compound & symmetry & functional & result \\
\hline
Al3SbN2 & No. 59 & ML-r2SCAN & vibrational free energy at 200 K 59.1 meV/atom \\
ordered Mg0.2Cd0.8S & No. 82 & ML-HSE06 & predicted smallest direct gap including spin–orbit coupling (SOC) 2.53 eV \\
CsNbBr3Cl3 & R3m & ML-r2SCAN shifted to the HSE06 gap + SOC & direct absorption edge (α = 10 μm⁻¹) 2.61 eV \\
CaSc2Rh & No. 123 & ML-r2SCAN & interband ε2 averaged over 800–2500 nm 32.0 \\
BaNi3AsPd4 & No. 194 & ML-r2SCAN+rVV10 & reflectivity for light of wavelength 650 nm 56.5 % \\
TiCu4Zn & No. 47 & ML-r2SCAN & elastic stiffness C44 66.4 GPa \\
NbMn2BC & No. 63 & ML-r2SCAN & mean atomic volume 10.3 Å³ per atom \\
K3ScSb2 & No. 72 & ML-r2SCAN+rVV10 shifted to the HSE06 gap & n(589 nm) 3.16 \\
Ta20Mo9RuW4 & No. 217 & ML-r2SCAN & imaginary part of the relative permittivity at 633 nm 24.4 \\
LuYO2S & No. 156 & ML-GW (G₀W₀@r2SCAN) & predicted smallest direct gap including spin–orbit coupling (SOC) 5.18 eV \\
Mg2Cu4Co3 & No. 64 & ML-r2SCAN & interband contribution to ε2 at 1.25 eV 31.8 \\
TlCrSb2Se7 & C2 & ML-r2SCAN shifted to the HSE06 gap & νd 6.05 \\